Estimates from a network trained on simulations for materials that may not exist (not simulated directly)

compound  symmetry  method  N(EF) [per eV per atom]
Y2NiIr4B4 (yttrium nickel iridium boride)  Fmmm  ML-DFT-r2SCAN  0.30
Hf2Zr6Fe21Ir intermetallic  Pnnm  ML-DFT-r2SCAN  0.58